Li2Cu4S3 (C2/m) | ML-DFT-HSE06 | ΔEf -0.65 eV atom⁻¹
amorphous 70Al2O3–26La2O3–4Ta2O5 (mol%) | ML-r2SCAN+rVV10 (remark: a learned potential made the glass) | Young's modulus 112 GPa